Surrogate-model predictions

wurtzite beryllium monoxide (P6_3mc), Cl_O–Na_Be center by estimated DFT-HSE06 (remark: shallow levels aren't counted) -> charge-state transition level (3+/2+) referenced to the VBM 0.01 eV
baddeleyite-type hafnium(IV) oxide, Lu_Hf–N_O center by ML-predicted DFT-HSE06 (remark: shallow levels aren't counted) -> charge-state transition level (1+/2-) referenced to the VBM 2.08 eV
bixbyite diindium trioxide, Ca_In–Hf_In center by estimated DFT-HSE06 (remark: shallow levels aren't counted) -> charge-state transition level (1+/0) referenced to the VBM 0.32 eV
periclase (magnesium monoxide), B_Mg–Be_Mg center by ML-predicted DFT-HSE06 (remark: shallow levels aren't counted) -> charge-state transition level (0/1-) referenced to the VBM 5.67 eV
2H-WS2 (P63/mmc), Cl on S's site next to Si on S's site by surrogate DFT-HSE06 (remark: shallow levels aren't counted) -> charge-state transition level (0/1-) referenced to the VBM 0.78 eV
diamond (carbon), Bi_C–O_C center by estimated DFT-HSE06 (remark: shallow levels aren't counted) -> charge-state transition level (1-/2-) referenced to the VBM 5.01 eV
hafnium zirconate (Pc), Mg_Zr–Ta_Hf center, an ordered alloy by ML-predicted DFT-HSE06 (remark: shallow levels aren't counted) -> charge-state transition level (1-/2-) referenced to the VBM 5 eV
wurtzite ZnO (P63mc), Ag on Zn's site next to La on Zn's site by ML-DFT-HSE06 (remark: shallow levels aren't counted) -> charge-state transition level (1+/0) referenced to the VBM 0.76 eV